Machine-learning estimates for possibly hypothetical materials (not simulated directly):

(10-1)-oriented AgS2O6F2 surface (No. 14), from the bulk band edges; ML-r²SCAN; ionization potential: 8.1 eV
CuNiAsS3 (No. 19), Ni_{Cu} center; ML-r²SCAN with HSE06 band edges (remark: further charges may be stable); transition level above valence band (0/-1): 1.2 eV
Ho3Sc2Ga3S12 (No. 230); ML-r²SCAN; electronic permittivity by r2SCAN: 6.8
BaPdRh (No. 129); ML-r²SCAN; plasma frequency: 3.1 eV